# A fitted model's guesses for materials that may not exist

Calculations on Pd2PSi [P21/c, #14] with ML-DFT-r2SCAN yield an estimated energy band gap of 0.0 eV.

Calculations on Hf6Ru7Ga16 [Fm-3m] with ML-DFT-r2SCAN yield an estimated energy band gap of 0.0 eV.

Calculations on ZnP5H6N2F11 [P21/c, #14] with ML-r2SCAN+rVV10 yield an estimated energy band gap of 5.4 eV.

Calculations on La2RhIn3 [Pmm2, #25] with ML-DFT-r2SCAN yield an estimated energy band gap of 0.0 eV.